ML estimates:

Task: estimate the ML-DFT (r2SCAN) result for amorphous Si55Sr40Y5 oxynitride with 23% N (remark: a learned potential made the glass).
Answer: predicted E_g (with band tails) 3.3 eV

Q: What does ML-hybrid DFT (HSE06) give for a-Ge45Sb14Te13Se28 (remark: a learned potential made the glass)?
A: The predicted band gap excluding tail states is 1.4 eV.

Q: What does ML-hybrid DFT (HSE06) give for amorphous Fe4Ge8Ga12Te76 (remark: a learned potential made the glass)?
A: The predicted band gap excluding tail states is 1.3 eV.

Q: What does ML-DFT (r2SCAN) give for amorphous Y oxynitride with 10% N (remark: a learned potential made the glass)?
A: The predicted E_g (with band tails) is 3.0 eV.

Q: What does ML-r2SCAN+D3 give for a-Ga21Ge24As55 (remark: a learned potential made the glass)?
A: The predicted band gap excluding tail states is 1.5 eV.

Q: What does ML-hybrid DFT (HSE06) give for amorphous La33Al26Si24Ta17 oxide (remark: a learned potential made the glass)?
A: The predicted E_g (with band tails) is 5.4 eV.

Task: estimate the ML-DFT (r2SCAN) result for amorphous Au81Y19 oxynitride with 32% N (remark: a learned potential made the glass).
Answer: predicted E_g (with band tails) 1.9 eV

Q: What does ML-hybrid DFT (HSE06) give for a-Ga13As24Se63 (remark: a learned potential made the glass)?
A: The predicted band gap excluding tail states is 2.1 eV.

Task: estimate the ML-hybrid DFT (HSE06) result for a-Ge23P14Te63 (remark: a learned potential made the glass).
Answer: predicted band gap excluding tail states 1.2 eV

Task: estimate the ML-hybrid DFT (HSE06) result for a-Ga12As15S73 (remark: a learned potential made the glass).
Answer: predicted band gap excluding tail states 2.4 eV

Q: What does ML-hybrid DFT (HSE06) give for a-Mg0.42Si0.31La0.27O1.033N0.275 (remark: a learned potential made the glass)?
A: The predicted E_g (with band tails) is 4.0 eV.

Task: estimate the ML-r2SCAN+D3 result for a-Ge25Si9Sb13Te15Se38 (remark: a learned potential made the glass).
Answer: predicted band gap excluding tail states 1.4 eV

Q: What does ML-hybrid DFT (HSE06) give for amorphous Mg70Si24La6 oxide (remark: a learned potential made the glass)?
A: The predicted E_g (with band tails) is 5.1 eV.

Q: What does ML-r2SCAN+D3 give for a-Ge20Si7As9Se64 (remark: a learned potential made the glass)?
A: The predicted band gap excluding tail states is 1.8 eV.

Task: estimate the ML-hybrid DFT (HSE06) result for amorphous 71.8SiO2·25.6SrO·2.6Sc2O3 (remark: a learned potential made the glass).
Answer: predicted E_g (with band tails) 5.5 eV

Q: What does ML-hybrid DFT (HSE06) give for a-Ga45Sb15Se40 (remark: a learned potential made the glass)?
A: The predicted band gap excluding tail states is 2.0 eV.